According to ML-HSE06 on a learned potential's paths, Sr migration by the vacancy mechanism in SrRu2O6 (P-31m) (charge: 2, path: the easiest) has a migration barrier of 2.18 eV.
At the ML-r2SCAN on a learned potential's paths level, migration of the Ge interstitial in Hf2Ba3Ge4 (No. 12) (path: the easiest) shows a migration barrier of 0.67 eV.